These calculated values have been blurred a little, so none is exact

The first-neighbour pair formed by Hf occupying one Al site and the N_O substitutional defect in α-Al2O3 (space group R-3c) was studied in approximate HSE06 (remark: some electrons of Hf_Al(-2) may be the host's own), where its complex binding energy with E_F at the conduction band's bottom equals -0.52 eV. An interstitial H atom directly beside Li at a site normally held by Zn in wurtzite ZnO was studied in approximate HSE06 (remark: Li_Zn probably holds its hole too weakly here), where its complex binding energy, Li_Zn(-1) + H_i(+1) → Li_Zn–H_i(0) equals 1.28 eV.